| formula | space group | system | method | remark | result |
|---|---|---|---|---|---|
| amorphous Si61Al32Y7 oxynitride with 40% N | - | - | ML-DFT-r2SCAN | a learned potential made the glass | static dielectric constant 8.2 |
| monolayer ZrSe2 supported on IrTe2 | - | - | ML-r²SCAN+rVV10 with HSE06 band edges | this method failed a lab check | electron barrier 0.26 eV |
| Ba7Nb(BTe3)6 | P3m1 | (11-20) surface, from the bulk band edges | ML-DFT-HSE06 | - | ionization energy 4.41 eV |
| LuSb2O4I(100) surface | #123 | from the bulk band edges | ML-DFT-r2SCAN | - | ionization energy 5.35 eV |
| Mg2MnHfO6 | R3 | - | ML-r²SCAN+U | without LO-TO splitting | highest zone-center phonon 731 cm⁻¹ |
| CrTi | #221 | V_Cr^{0}, Cr-rich | ML-DFT-r2SCAN | - | formation energy 1.47 eV |
| Ba7Be6Po3Te7As2 | #8 | - | ML-r²SCAN+rVV10 | - | estimated band gap 1.32 eV |
| amorphous Al66B30Ti4 oxide | - | - | ML-r²SCAN with HSE06's shift | a learned potential made the glass; this method failed a lab check | estimated Tauc gap 4.35 eV |
| In0.25Ga0.75As0.25Sb0.75/AlAs0.125Sb0.875 heterostructure, coherently strained to (001)-oriented InAs | - | - | ML-HSE06+SOC | this method failed a lab check | electron barrier from the first layer into the second 0.73 eV |
| Ag3TaTe4 | #215 | - | ML-DD-RSH-CAM with spin-orbit coupling | - | estimated band gap 2.16 eV |
| Li3BiO3 | I-43m | - | ML-DFT-r2SCAN | - | electron effective mass 1.88 electron masses |
| amorphous Zr61Hf30Nb9 oxide | - | - | ML-r²SCAN with HSE06's shift | a learned potential made the glass; this method failed a lab check | estimated Tauc gap 4.60 eV |
| SnCoAgP | P4/nmm | - | ML-DFT-r2SCAN | - | plasma frequency 5.19 eV |
| monolayer PbI2 supported on NbS2 | - | - | ML-r²SCAN+rVV10 with HSE06 band edges | this method failed a lab check | electron barrier 1.93 eV |
| Co3Mg deposited on a-HfO2 | - | - | ML-DFT-r2SCAN | a learned potential made the glass | unrelaxed work of separation 2.21 J/m² |
| FePt2SbO8 | #3 | V_O^{0}, O-rich | ML-r²SCAN+U | - | formation energy 2.74 eV |
| CuBe2GaS4 | I-42m | (112) surface | an ML model of the study of adsorption in HSE06 (starting from r²SCAN+rVV10's structures) | - | adsorption energy of CO by HSE06 -0.73 eV |
| Sr2WO5 | Pnma | - | ML-DFT-HSE06 | - | electronic permittivity 3.82 |
| Sr5In2As6(041) surface | #55 | from the bulk band edges | ML-r²SCAN+rVV10 | - | ionization energy 3.58 eV |
| Pnma SrRuO3(100) on P4mm BaTiO3(110) | - | - | ML-r²SCAN+rVV10 with HSE06 band edges | this method failed a lab check | electron barrier 0.82 eV |
| Fm-3m Ar(111) on Fm-3m CaO(100) | - | - | ML-r²SCAN+rVV10 | this method failed a lab check | work of separation 0.14 J/m² |
| amorphous SiO2/HfO2 with an oxide layer of 50% Mg and 50% Zr, at 10.9×10¹⁴ cations/cm² | - | - | ML-DFT-r2SCAN | a learned potential made the glass; this method failed a lab check; the HfO2 is largely crystalline | threshold shift -0.186 V |
| LiMg4Zn4AgP6 | #13 | - | ML-DFT-r2SCAN | - | hole mass 0.52 m_e |
| cubic SrO (100) covered by rock-salt NiO (100) | - | - | ML-r²SCAN+rVV10 with HSE06 band edges | - | valence offset (film less substrate) 0.59 eV |
| LiCaAs(110) surface | #216 | from the bulk band edges | ML-DFT-r2SCAN | - | ionization energy 4.17 eV |
| In0.125Al0.8125Ga0.0625Sb/Hg0.5Cd0.5Se heterostructure, coherently strained to (001)-oriented ZnSe0.1875Te0.8125 | - | - | ML-HSE06+SOC | this method failed a lab check | hole barrier from the first layer into the second 0.84 eV |
| cubic TiRu (110)/cubic ScPd3 (100) junction | - | - | ML-r²SCAN+rVV10 | this method failed a lab check | work of separation 4.32 J/m² |
| LaI2F | #194 | - | ML-r²SCAN+rVV10 | - | electron effective mass 2.07 electron masses |
| HfRh on InAlP2(001) | - | - | ML-DFT-r2SCAN | - | interface energy 0.18 J/m² |
| Hf2Cu3Bi(110) surface | #99 | - | ML-DFT-r2SCAN | - | surface energy 1.16 J/m² |
| ZnI2 in bilayer form | - | - | ML-r²SCAN+rVV10 | this method failed a lab check | work of separation 0.189 J/m² |
| Ra2InNbO6(331) surface | #225 | - | ML-DFT-r2SCAN | - | surface energy 1.30 J/m² |